Estimated by a model fitted to DFT

With surrogate HSE06, we obtain for Fe on Ga's site next to Ti on Ga's site in monoclinic Ga2O3 a E_B (neutral) of 0.29 eV.

With estimated HSE06, we obtain for the Cl_Si-V_Si complex in 4H-SiC (P63mc) a binding energy of the neutral pair of 3.28 eV.

With ML-estimated HSE06, we obtain for the Ni interstitial and one B atom in place of a host Si atom side by side in zinc-blende SiGe (F-43m) (an ordered alloy) (remark: shallow levels aren't counted) a transition level below conduction band (0/-1) of 0.66 eV.

With estimated r2SCAN, we obtain for C_i [0] in AlN (P63mc) (wurtzite) a migration barrier of 1.67 eV.

With surrogate HSE06, we obtain for the first-neighbour pair formed by Te substituting for C and an interstitial Mn atom in diamond (remark: shallow levels aren't counted) a ε(+1/0) above the valence band maximum of 3.86 eV.

With surrogate r2SCAN, we obtain for diffusing Ga interstitials [+3] in LiTaO3 (R3c) (rhombohedral) a rate-limiting migration barrier of 1.95 eV.

With estimated HSE06, we obtain for a nearest-neighbor pair of a vacant Ga site and a vacancy on the Ga site in wurtzite GaN a pair binding energy at total charge -3 of 0.09 eV.

Calculations on the Be_Ge-C_O pair in quartz-type GeO2 with estimated HSE06 (remark: shallow levels aren't counted) yield a distance of the +4/+3 level below the conduction band of 4.92 eV.

With surrogate HSE06, we obtain for a vacancy of Si next to interstitial Cu in alpha-quartz SiO2 an energy gain upon v_Si(-4) + Cu_i(+1) → v_Si–Cu_i(-3) of 5.4 eV.

Calculations on S replacing an O atom paired with Se on the O site in bixbyite In2O3 (Ia-3) with surrogate HSE06 yield a charge-conserving binding energy for S_O(+2) + Se_O(+2) → S_O–Se_O(+4) of -0.22 eV.

Calculations on the nearest-neighbour configuration of one Li atom in an interstitial position and an extra O atom between lattice sites in germanium with ML-predicted HSE06 yield a binding energy of the +1 complex of 0.38 eV.

With ML-estimated HSE06, we obtain for Cd on In's site next to interstitial F in zinc-blende InP (remark: shallow levels aren't counted) a E(0/-2) − E_VBM of 0.73 eV.

Calculations on Zr at a site normally held by Si in the first coordination shell of Ca substituting for Si in beta-Si3N4 (P63/m) with ML-predicted HSE06 yield a binding energy associated with Ca_Si(-1) + Zr_Si(0) → Ca_Si–Zr_Si(-1) of 0.3 eV.

With ML-estimated HSE06, we obtain for Zr occupying one Hf site paired with C at an interstitial site at nearest-neighbour distance in zircon-type HfSiO4 (remark: shallow levels aren't counted) a thermodynamic charge transition level (-2/-3) from the valence band of 6.63 eV.

Calculations on Sc on interstitial sites carrying total charge +1 in ZrO2 (P42/nmc) (tetragonal) with ML-r2SCAN yield a migration barrier of 1.94 eV.

Calculations on the Si_Al substitutional defect next to one Te atom in place of a host O atom in θ-Al2O3 with ML-predicted HSE06 yield a binding energy (positive if they attract) (Fermi level at the conduction band's bottom) of 1.21 eV.

Calculations on As on O's site next to Si on Ti's site in anatase TiO2 with ML-estimated HSE06 (remark: shallow levels aren't counted) yield a position of the +1/-1 level above the VBM of 2.64 eV.

With ML-predicted HSE06, we obtain for the Al-on-W substitution directly beside Cl occupying one S site in bulk 2H-WS2 (remark: shallow levels aren't counted) a E(-1/-2) − E_VBM of 0.55 eV.

With surrogate HSE06, we obtain for a nearest-neighbor pair of interstitial O and a Na_i interstitial in cubic Y2O3 (remark: shallow levels aren't counted) a location of ε(+2/+1) above the valence band edge of 0.46 eV.

Calculations on Al on Cu's site next to Ta on Cu's site in cuprite Cu2O with ML-estimated HSE06 yield a binding energy (Fermi level at the conduction band's bottom) of -0.98 eV.

With ML-predicted r2SCAN, we obtain for Na on Ta moving with a neighbouring V_Ta in WC-type TaN a long-range migration barrier of 3.53 eV.

With estimated HSE06, we obtain for the Mn_B-Cl_i pair in cubic BN a stabilization energy of the pair in Mn_B(+1) + Cl_i(+1) → Mn_B–Cl_i(+2) of 0.1 eV.

Calculations on Te migration by the interstitial mechanism in Sc2O3 (Ia-3) (bixbyite, charge +2) with ML-predicted r2SCAN yield a migration barrier of 1.68 eV.

With surrogate r2SCAN, we obtain for Ge_Mg with a neighbouring V_Mg in the -2 charge state in MgO (rock-salt) a kinetic barrier to long-range diffusion of 2.28 eV.